Q: What does ML-DFT (r2SCAN) give for H24C26O12F3 in Pmmn?
A: The E_g (r2SCAN, no SOC) is 1.3 eV.

Task: estimate the ML-DFT (r2SCAN) result for CdZrF6 in Fm-3m.
Answer: E_g (r2SCAN, no SOC) 6.9 eV